Surrogate-model predictions

At the ML-HSE06 level, rhenium replacing a hafnium atom beside a molybdenum atom occupying a hafnium site in monoclinic HfO2 (remark: shallow levels aren't counted) shows an energy of the +3/+2 transition above the valence band top of 2.41 eV.